{"compound": "As39S19Sb30Te12 glass", "method": "ML-r2SCAN+rVV10", "remark": "a learned potential made the glass", "Young's modulus [GPa]": 25.0}
{"compound": "Ag3Sc2Y2KO8", "space_group": "P-1", "method": "ML-DFT-r2SCAN", "formation energy [eV per atom]": -2.60}
{"compound": "amorphous Ge35Se33As32", "method": "ML-r2SCAN+rVV10", "remark": "a learned potential made the glass", "formation energy [eV/atom]": -0.04}
{"compound": "rhombohedral Bi(01-12) on top of orthorhombic Rh2O3(100)", "method": "ML-r2SCAN+rVV10", "remark": "this method failed a lab check", "work of separation [J/m²]": 1.64}
{"compound": "rhombohedral GeTe(11-20) on top of cubic BaZrO3(100)", "method": "ML-r2SCAN+rVV10", "remark": "this method failed a lab check", "work of separation [J/m²]": 0.59}
{"compound": "NH4C2HO4", "space_group": "P21/c", "system": "(11-1) slab", "method": "ML-r2SCAN+rVV10", "ionization energy [eV]": 6.59}
{"compound": "SrAl12O19", "space_group": "P63mc", "method": "ML-DFT-r2SCAN", "shear modulus [GPa]": 125}
{"compound": "AlZnSbS", "space_group": "R3m", "system": "(11-20) slab", "method": "ML-r2SCAN+rVV10", "ionization energy [eV]": 5.10}
{"compound": "Hf2UCa3N6", "space_group": "C2/m", "system": "(100) slab", "method": "ML-DFT-r2SCAN", "surface energy [J/m²]": 0.95}
{"compound": "Hf7SiO16", "space_group": "Cmmm", "system": "F on O's site", "method": "ML-DFT-HSE06", "remark": "further charges may be stable", "transition level above valence band (+1/0) [eV]": 5.21}
{"compound": "CdAu2O4", "space_group": "I41/amd", "method": "ML-r2SCAN+U", "formation energy [eV per atom]": -0.51}
{"compound": "Ge1−xSnx (x = 0.09375)/GaAs heterojunction, pseudomorphic on In0.5Al0.5As(001)", "method": "ML-HSE06 + SOC", "remark": "this method failed a lab check", "electron barrier from the first layer into the second [eV]": 0.18}
{"compound": "C2H5NaO6P2Zn", "space_group": "P21/c", "system": "Br_O defect", "method": "ML-DFT-HSE06", "remark": "further charges may be stable", "transition level above valence band (+1/0) [eV]": 4.02}
{"compound": "LiBeAs", "space_group": "F-43m", "system": "(110) surface", "method": "ML-r2SCAN+rVV10", "ionization energy [eV]": 4.14}
{"compound": "β-Al0.25In0.5Ga1.25O3/β-Ga2O3 heterojunction, pseudomorphic on β-Al0.25Ga1.75O3(−201)", "method": "an ML model of a dielectric-dependent hybrid + SOC", "remark": "this method failed a lab check", "hole barrier from the first layer into the second [eV]": 0.38}
{"compound": "IrTa2Ti", "space_group": "R-3m", "method": "ML-DFT-r2SCAN", "plasma frequency [eV]": 4.19}
{"compound": "Ir7Zn7K6O22", "space_group": "P-3m1", "system": "interstitial Zn diffusion, path: the easiest", "method": "ML-r2SCAN on a learned potential's paths", "migration barrier [eV]": 0.79}
{"compound": "Zn0.41W0.31Li0.28O1.48 glass", "method": "ML-r2SCAN+rVV10", "remark": "a learned potential made the glass", "Young's modulus [GPa]": 58}
{"compound": "Pb7CaTi8O24", "space_group": "Pm-3m", "method": "ML-DFT-r2SCAN", "electronic permittivity by r2SCAN": 7.23}
{"compound": "K4NpUBi4S12", "space_group": "C2/m", "method": "ML-DFT-HSE06", "estimated band gap [eV]": 2.02}
{"compound": "amorphous Hf56Mo44 oxide", "method": "ML-r2SCAN+rVV10", "remark": "a learned potential made the glass", "formation energy [eV/atom]": -3.03}
{"compound": "Nb6Si5", "space_group": "Ibam", "system": "paired Si-on-Nb and Nb-on-Si antisites, charge: 0", "method": "ML-DFT-r2SCAN", "energy to exchange two nearby atoms [eV]": 3.70}
{"compound": "alumina", "space_group": "R-3c", "system": "C_Al defect", "method": "ML-DFT-r2SCAN", "remark": "further charges may be stable", "transition level above valence band (0/-1) [eV]": 5.26}
{"compound": "Mg0.66Ga0.34O1.17 glass", "method": "ML-r2SCAN+rVV10", "remark": "a learned potential made the glass", "density [g/cm³]": 3.85}
{"compound": "AlB2-type ThNi2(10-11)/tetragonal InGaP2(001) [zincblende (100)] contact", "method": "ML-r2SCAN+rVV10 with HSE06 band edges", "remark": "this method failed a lab check", "electron barrier [eV]": 0.84}
{"compound": "Co(0001) on a LaInO3(010) substrate", "method": "ML-r2SCAN+rVV10", "remark": "this method failed a lab check", "work of separation [J/m²]": 2.35}
{"compound": "Pd3NiZrSc2As4", "space_group": "Pm", "method": "ML-DFT-r2SCAN", "plasma frequency [eV]": 1.08}
{"compound": "SnZnSrSe4", "space_group": "Ama2", "method": "ML-r2SCAN and r2SCAN+rVV10", "static dielectric constant": 10.2}
{"compound": "HfYLa2N4", "space_group": "P2/m", "method": "ML-DFT-r2SCAN", "shear modulus [GPa]": 110}
{"compound": "rubidium tetratitanate", "space_group": "C2/m", "system": "(100) slab", "method": "ML-DFT-r2SCAN", "ionization energy [eV]": 4.21}
{"compound": "K3Cr(PO4)2", "space_group": "C2/m", "method": "ML-r2SCAN+U", "estimated band gap [eV]": 3.46}
{"compound": "Al3PSe3", "space_group": "Pmn21", "method": "ML-r2SCAN+rVV10", "hole mass [m_e]": 1.11}